Surrogate-model predictions

Compound; Case; Theory; Remark; +1/0 ionization level above the VBM [eV]
polar orthorhombic HfO2; indium at a hafnium site paired with lutetium at a hafnium site; ML-HSE06; shallow levels aren't counted; 0.44